Estimated by a model fitted to DFT

When a defect pair of vanadium at the Si position and Pd at the C position in 4H-SiC is calculated with estimated HSE06 hybrid DFT, the binding energy (positive if they attract) (Pd_C(-1) + vanadium_Si(-1) → Pd_C–vanadium_Si(-2)) is 0.83 eV.

When La on In's site next to P on In's site in bixbyite In2O3 (Ia-3) is calculated with ML-HSE06 hybrid DFT, the binding energy (positive if they attract) (La_In(0) + P_In(+2) → La_In–P_In(+2)) is 0.49 eV.

We ran ML-estimated HSE06 hybrid DFT on Si on Al's site next to interstitial N in theta-Al2O3 (C2/m) and found that its binding energy (positive if they attract) (between neutral defects) is 4.24 eV.

We ran estimated HSE06 hybrid DFT on the Ta–C complex (TaGa–CGa) in wurtzite GaN (#186) and found that its binding energy (positive if they attract) (between neutral defects) is 1.12 eV.